A fitted model's guesses.

ML-r²SCAN+rVV10 predicts that a P63/mmc NiSb (10-10)/Fm-3m Al (111) stack, coincidence cell 2 (remark: this method failed a lab check) has a work of interfacial separation of 1.5 J m⁻².
ML-r²SCAN+rVV10 predicts that I-42m Cu2ZnSiTe4(001) on P63mc CdSe(11-20) (remark: this method failed a lab check) has a work of interfacial separation of 0.5 J m⁻².
ML-r²SCAN+rVV10 gives P4/mmm TlAlF4(001) on Cmcm NiB(010) (remark: this method failed a lab check) a work of interfacial separation of 0.4 J m⁻².
ML-r²SCAN+rVV10 gives a Fd-3m YRh2 (111)/P-3m1 CaMg2As2 (0001) stack (remark: this method failed a lab check) a work of interfacial separation of 2.1 J m⁻².
ML-r²SCAN+rVV10 predicts that a Fm-3m NaI (110)/F-43m BeSe (100) stack (remark: this method failed a lab check) has a work of interfacial separation of 0.4 J m⁻².
ML-r²SCAN+rVV10 gives P6/mmm SrPd5(10-10) on Fm-3m K2O(111) (remark: this method failed a lab check) a work of interfacial separation of 1.2 J m⁻².
ML-r²SCAN+rVV10 predicts that a Fm-3m ScSb (100)/F-43m CuI (110) stack (remark: this method failed a lab check) has a work of interfacial separation of 0.5 J m⁻².
ML-r²SCAN+rVV10 gives a F-43m YNiBi (100)/Cmc21 MoP2 (010) stack (remark: this method failed a lab check) a work of interfacial separation of 1.9 J m⁻².